Estimated by a model fitted to DFT

Task: estimate the surrogate r²SCAN+rVV10 result for Pm-3m RuAl(100) on P6/mmm YSi2(10-10).
Answer: work of separation per unit area 5.45 J/m²

Task: estimate the surrogate r²SCAN+rVV10 result for cubic SrTl(100) on top of orthorhombic Nb3B4(001).
Answer: work of separation per unit area 2.45 J/m²